cubic NbRhCo4 intermetallic (F-43m, No. 216), (100)-oriented surface by ML-RPBE → adsorption energy of atomic oxygen at the GGA-RPBE level -1.0 eV
monoclinic La4Cu3Sb8 (lanthanum copper antimonide) (C2, No. 5), (30-1)-oriented surface by ML-RPBE → E_ads of OH (RPBE) -1.1 eV